| formula | symmetry | method | predicted band gap with spin-orbit coupling [eV] |
|---|---|---|---|
| Al2Ga3Te5 | #10 | ML-HSE06+D3 | 1.48 |